Surrogate-model predictions

When the hexagonal MnTe(0001)/cubic Rb2TeCl6(111) interface is calculated with ML-predicted r²SCAN+rVV10, the work of separation W_sep is 0.2 J m-2.